Al0.36Ti0.34Hf0.3O1.15N0.45 glass by ML-DFT (r2SCAN) (remark: a learned potential made the glass) → ε(0) 20.0
Bi2O3-doped Ta2O5 glass (23 mol% Bi2O3) by ML-DFT (r2SCAN) (remark: a learned potential made the glass) → ε(0) 21.9
TiO2-Nb2O5 glass (molar ratio 70.1:29.9) by ML-DFT (r2SCAN) (remark: a learned potential made the glass) → ε(0) 28.3
WO3-Nb2O5-B2O3 glass (molar ratio 78.8:13.3:7.9) by ML-DFT (r2SCAN) (remark: a learned potential made the glass) → ε(0) 11.9
amorphous Hf86In8As6 oxide by ML-DFT (r2SCAN) (remark: a learned potential made the glass) → ε(0) 18.3
Te0.64La0.26Hf0.1O0.49N0.92 glass by ML-DFT (r2SCAN) (remark: a learned potential made the glass) → ε(0) 21.5
Bi2O3-SrO-B2O3-TiO2 glass (molar ratio 45:35.1:7.6:12.2) by ML-DFT (r2SCAN) (remark: a learned potential made the glass) → ε(0) 19.0
TeO2-PbO glass (molar ratio 59:41) by ML-DFT (r2SCAN) (remark: a learned potential made the glass) → ε(0) 21.4